# Machine-learning estimates for real and hypothetical materials

Q: What does ML-r2SCAN+U give for a (111)-oriented surface of Sn2MoO4 (Cmce, #64)?
A: The ionization energy is 4.61 eV.

Task: estimate the ML-HSE06 hybrid DFT result for Na3YMg3CrWO10 (C2, #5).
Answer: estimated electronic band gap 1.67 eV

Task: estimate the ML-r2SCAN meta-GGA result for WRh3 on Ge(001).
Answer: specific interfacial energy 0.30 J m-2

Q: What does ML-r2SCAN+U and HSE06 give for Cu2NiAsO6 (C2/c, #15)?
A: The static dielectric constant κ is 11.2.

Task: estimate the ML-r2SCAN meta-GGA result for a (100)-oriented surface of platinum ditelluride (PtTe2) (Pa-3, #205).
Answer: work function φ 4.60 eV

Task: estimate the ML-r2SCAN+rVV10 result for Rb2AuSbS4 (P-1) (remark: without LO-TO splitting).
Answer: ω_max(Γ) 396 cm-1

Task: estimate the ML-r2SCAN meta-GGA result for a (112)-oriented surface of LiZn2CoS4 (I-42m, #121).
Answer: γ_surf 0.64 J m-2

Task: estimate the ML-r2SCAN meta-GGA result for amorphous As61Al39 oxynitride with 23% N (remark: a learned potential made the glass).
Answer: estimated gap with tail states 2.79 eV

Task: estimate the ML-HSE06 hybrid DFT result for amorphous Y39Sb39Mg22 oxynitride with 20% N (remark: a learned potential made the glass).
Answer: estimated gap with tail states 3.30 eV

Task: estimate the ML-HSE06 + SOC result for a GaAs/In0.5625Ga0.4375As0.125P0.875 heterostructure, (001) orientation, at the in-plane lattice constant of In0.4375Ga0.5625P (remark: this method failed a lab check).
Answer: CBO (In0.5625Ga0.4375As0.125P0.875 relative to GaAs) 0.03 eV

Task: estimate the ML-HSE06 + SOC result for an AlAs/Zn0.5Mg0.5S0.875Te0.125 heterostructure, (110) orientation, at the in-plane lattice constant of ZnS0.625Te0.375 (remark: this method failed a lab check).
Answer: VBO (AlAs relative to Zn0.5Mg0.5S0.875Te0.125) 0.98 eV

Task: estimate the ML-r2SCAN meta-GGA result for glassy bismuth aluminum germanium oxide (Al/(Bi+Al+Ge) = 0.45, Ge/(Bi+Al+Ge) = 0.09) (remark: a learned potential made the glass).
Answer: static dielectric constant 16.1

Q: What does ML-r2SCAN meta-GGA give for Y2Ni4Zn5 (Fmmm, #69)?
A: The estimated electronic band gap is 0.00 eV.

Task: estimate the ML-r2SCAN+rVV10 result for Cmc21 K2S3(010) on R-3 Y6WO12(01-12) (remark: this method failed a lab check).
Answer: ideal work of separation (W_sep) 1.00 J m-2

Task: estimate the ML-r2SCAN+rVV10 result for glassy silicon strontium aluminum oxide (Al/(Si+Sr+Al) = 0.25, Sr/(Si+Sr+Al) = 0.24) (remark: a learned potential made the glass).
Answer: energy of formation -3.16 eV atom⁻¹

Task: estimate the ML model of a dielectric-dependent hybrid + SOC result for a SrHfO3/AgTaO3 heterostructure, (001) orientation, at the in-plane lattice constant of PrScO3 (remark: this method failed a lab check).
Answer: CBO (AgTaO3 relative to SrHfO3) -2.14 eV

Q: What does ML-r2SCAN+D3 give for glassy S-Ga-Sb-Te (19 at.% Ga, 9 at.% Sb and 9 at.% Te, balance S) (remark: a learned potential made the glass)?
A: The ΔE_f is -0.31 eV atom⁻¹.

Q: What does ML-r2SCAN, quasi-harmonic to first order give for Hf5Zn9Si12Sn2Ge3 (Aea2)?
A: The direction-averaged linear expansion coefficient α_L(300 K) computed with the r2SCAN functional is 11.7 ×10⁻⁶ K⁻¹.

Task: estimate the ML-r2SCAN+rVV10 result for amorphous Hf73Ta27 oxide (remark: a learned potential made the glass).
Answer: energy of formation -3.53 eV atom⁻¹

Task: estimate the ML-r2SCAN meta-GGA result for La3Te4 on diamond(001).
Answer: specific interfacial energy 4.36 J m-2

Q: What does ML-r2SCAN meta-GGA give for a dilute Fe solute in niobium (Nb)?
A: The impurity solution energy relative to its pure element is 0.38 eV.

Q: What does ML-HSE06 hybrid DFT give for dysprosium titanate (Dy2Ti2O7) (Fd-3m, #227)?
A: The ε_∞ is 4.91.

Q: What does ML-r2SCAN+rVV10 and PBEsol+U give for CsPbBSe3 (P213, #198)?
A: The ε_∞ is 5.87.

Q: What does an ML model of a dielectric-dependent hybrid + SOC give for a PbSnO3/Sr0.5Pb0.5SnO3 heterostructure, (001) orientation, at the in-plane lattice constant of SrTiO3 (remark: this method failed a lab check)?
A: The VBO (PbSnO3 relative to Sr0.5Pb0.5SnO3) is 0.01 eV.

Task: estimate the ML-r2SCAN meta-GGA result for KThPt4 (R32, #155).
Answer: B_0 101 GPa

Task: estimate the ML-r2SCAN+rVV10 result for Ga5BiP4 (I-4, #82).
Answer: ΔE_f -0.35 eV atom⁻¹

Task: estimate the ML-r2SCAN+rVV10 with HSE06 band edges result for Pm-3m TbZn(110) on P63/mmc BaAgSb(10-12) (remark: this method failed a lab check; 4f levels left out).
Answer: E_c − E_F at the interface 0.29 eV

Q: What does ML-r2SCAN+rVV10 give for the RuAl(110)–SiO2(001) (α-cristobalite type) interface (remark: this method failed a lab check)?
A: The separation work is 2.06 J m-2.

Q: What does ML-RPBE give for a (111)-oriented surface of Pd5Ga3 (Cmmm, #65)?
A: The RPBE adsorption energy of H is -0.16 eV.

Q: What does ML-r2SCAN meta-GGA give for a neutral silicon vacancy (Vac_Si) in Mo2VSi3 (Immm, #71) (Si-rich)?
A: The E_form is 1.78 eV.

Task: estimate the ML-r2SCAN meta-GGA result for a Hf2Au/α-Ga2O3(0001) stack.
Answer: specific interfacial energy -4.33 J m-2

Task: estimate the ML-r2SCAN+U result for a neutral oxygen vacancy (V_O) in Li2ZnTiO4 (Pmn21, #31) (O-rich).
Answer: E_form 5.62 eV